Rough figures, taken from calculations and perturbed at random.

Based on approximate HSE06 hybrid DFT, the (0/−1) charge transition level below the CBM for N on O's site next to Y on Al's site in alpha-Al2O3 (R-3c) is estimated at 5.04 eV.
According to approximate HSE06 hybrid DFT, the (0/−1) charge transition level below the CBM for the Sn–In complex (Sn(Si)–In(Si)) in c-Si equals 0.90 eV.
Modelling Al on Hf's site next to F on O's site in HfO2 (Pca21) with approximate HSE06 hybrid DFT, one finds that the (0/−2) charge transition level below the CBM is 0.8 eV.
When the Sr–Sr complex (Sr(Hf)–Sr(Hf)) in baddeleyite-type HfO2 (remark: the host may rearrange around Sr_Hf–Sr_Hf(-2)) is treated with approximate HSE06 hybrid DFT, the (−2/−4) charge transition level below the CBM is 3.5 eV.
The short answer is that the approximate HSE06 hybrid DFT (+4/+2) charge transition level below the CBM for the Sn–N complex (Sn(Hf)–N(O)) in monoclinic HfO2 is about 4.43 eV.
Evaluating the (+1/0) charge transition level below the CBM for the O–O complex (O(i)–O(i)) in monoclinic ZrO2 (remark: O_i–O_i(0) is lower with its parts further apart) with approximate HSE06 hybrid DFT gives 4.60 eV.
This section concerns the Be–As complex (Be(Si)–As(Si)) in 4H-SiC (No. 186) (remark: at or just beyond a band edge in HSE06), whose (+1/0) charge transition level below the CBM in approximate HSE06 hybrid DFT is about 3.03 eV.
